These calculated values have been blurred a little, so none is exact.

What does approximate r2SCAN give for the binding energy of the complex (positive means attraction) for B$_{\mathrm{Si}}$ (q = -1) + C$_{\mathrm{Si}}$ (q = 0) → (B$_{\mathrm{Si}}$-C$_{\mathrm{Si}}$) (q = -1) of the (B$_{\mathrm{Si}}$ + C$_{\mathrm{Si}}$) complex in 3C-SiC (F$\bar{4}$3m)? about -0.2 eV.
At the approximate HSE06 level, the binding energy of the complex (positive means attraction) for Fermi energy at mid-gap for the (P$_{\mathrm{C}}$ + Sc$_{\mathrm{Si}}$) complex in 4H-SiC is 0.6 eV.
Question: For the (C$_{\mathrm{O}}$ + Ta$_{\mathrm{Hf}}$) complex in polar orthorhombic HfO$_2$ (Pca2$_1$), what is the binding energy of the complex (positive means attraction) for C$_{\mathrm{O}}$ (q = -2) + Ta$_{\mathrm{Hf}}$ (q = -1) → (C$_{\mathrm{O}}$-Ta$_{\mathrm{Hf}}$) (q = -3) in approximate r2SCAN? Answer: 0.8 eV.
Result for the (C$_{\mathrm{As}}$ + Si$_{\mathrm{Ga}}$) complex in ZB GaAs, approximate HSE06 level, binding energy of the complex (positive means attraction) for Fermi energy at the conduction band edge: about 0.6 eV.
For Sn on Si's site next to interstitial Li in alpha-quartz SiO2 (P3221), approximate r2SCAN gives the binding energy of the complex (positive means attraction) for Sn$_{\mathrm{Si}}$ (q = -1) + Li$_{\mathrm{i}}$ (q = +1) → (Sn$_{\mathrm{Si}}$-Li$_{\mathrm{i}}$) (q = 0) as 1.39 eV.
For the (Ge$_{\mathrm{Ga}}$ + Ge$_{\mathrm{Ga}}$) complex in α-GaN, the binding energy of the complex (positive means attraction) for Fermi energy at the valence band edge expected from approximate HSE06 is about -0.15 eV.
We report the approximate HSE06 binding energy of the complex (positive means attraction) for Fermi energy at mid-gap for the (Si$_{\mathrm{Ga}}$ + Te$_{\mathrm{P}}$) complex in 3C-GaP as about -0.2 eV.
For C on S's site next to a vacancy of Mo in 2H-MoS2 (P63/mmc) (remark: C_S–v_Mo can rearrange into a lower defect), the binding energy of the complex (positive means attraction) for C$_{\mathrm{S}}$ (q = 0) + V$_{\mathrm{Mo}}$ (q = -1) → (C$_{\mathrm{S}}$-V$_{\mathrm{Mo}}$) (q = -1) expected from approximate HSE06 is about 2.07 eV.
